- KCuO2(010) [Cmcm]/MoSe2(0001) [P63/mmc] stack: ML-r²SCAN+rVV10 with HSE06 band edges ΔEv (film relative to the substrate) -0.07 eV
- P63mc AlN(10-10) on Fm-3m LiF(100): ML-r²SCAN+rVV10 with HSE06 band edges ΔEv (film relative to the substrate) 4.44 eV
- Zn2PN3(100) [Cmc21]/GaAs(110) [F-43m] stack: ML-r²SCAN+rVV10 with HSE06 band edges ΔEv (film relative to the substrate) -1.33 eV
- ZrSe3(001) [P21/m]/ScAl3N4(010) [Cm] [wurtzite (11-20)] stack, coincidence cell 2: ML-r²SCAN+rVV10 with HSE06 band edges ΔEv (film relative to the substrate) 0.33 eV